Machine-learned estimates follow: all values approximate what the named method would give, and none is a calculation or measurement. Some random noise has been added.

Q: What is the surrogate r2SCAN relaxed work of separation for the interface between Cu(001) and Ta-ended TaB2(0001) (aluminium diboride structure) containing 3.8 N atoms per square nanometre (remark: not checked against measurements)? A: 3.0 J/m2.
In the case of germanium containing an extra Zn atom between lattice sites attached to the Si3V complex, the capture energy (drop in energy on adding one neutral interstitial to the neutral cluster) from surrogate HSE06 is about 4.9 eV.
When germanium containing an extra Zr atom between lattice sites attached to a vacancy whose nearest neighbours include one Te is treated with surrogate HSE06, the interstitial binding energy (relative to the existing neutral cluster and a distant neutral interstitial, positive if bound) is 2.5 eV.
Method: surrogate r2SCAN; property: dopant segregation energy (positive if the dopant prefers the semiconductor interior to every interface site); structure: the HfH2/Si(001) heterointerface hosting In at a site normally held by Si (remark: an idealized interface); value: -1.2 eV.
With exchange and correlation described by surrogate HSE06, the neutral-pair binding energy for the C_Mo substitutional defect in the first coordination shell of Re substituting for Mo in bulk 2H-MoS2 is 0.70 eV.
Surrogate HSE06 puts the interstitial trapping energy (energy before capture minus energy after, neutral charge states throughout) for germanium containing one O atom in an interstitial position attached to the dopant-decorated vacancy Sn3V at 1.36 eV.
